Machine-learning estimates, not calculations

Crystal & Method & Remark & W_sep [J/m2] \\
\hline
I4/mcm Ni2B(101) on I4/mmm MoSi2(001) & ML-estimated r²SCAN+rVV10 & - & 4.45 \\
Li (110) on Si-terminated Mo₃Si (110) & ML-estimated r²SCAN+rVV10 & this method has passed no lab check, and failed one on pairs that react & 2.2 \\
Pnma ZrPtGe(100) on Pnma MoO3(100) & ML-estimated r²SCAN+rVV10 & this method failed a lab check: work of separation & 3.75 \\
orthorhombic Sr₂Ta₂O₇ (010) on rhombohedral Ba₃As₂O₈ (011̄2) & ML-estimated r²SCAN+rVV10 & - & 1.17 \\
orthorhombic Na₂S₅ (110) on cubic ZnSe (110) & ML-estimated r²SCAN+rVV10 & - & 0.35 \\
cubic CuCl (100) on cubic MgS (100) & ML-estimated r²SCAN+rVV10 & - & 0.67 \\
bcc Mo (111) on hexagonal NiSb (0001) & ML-estimated r²SCAN+rVV10 & - & 3.81 \\
monoclinic Ni₃Sn₄ (201̄) on WC-type ZrTe (112̄0) & ML-estimated r²SCAN+rVV10 & - & 2.13 \\